Output of a DFT surrogate

- LiPd(0001) on cesium hexachlorostannate (110): ML-r2SCAN+rVV10 (remark: this method failed a lab check) work of separation 1.2 J m⁻²